formula; symmetry; case; method; result
Ca3(BO3)2; Pnnm; -; ML-r²SCAN+U; elastic stiffness C33 171 GPa
CaAs2O6; P6_3/mcm; temperature: 300 K; ML-r2SCAN; phonon frequency below which 50% of the heat is carried 102 cm-1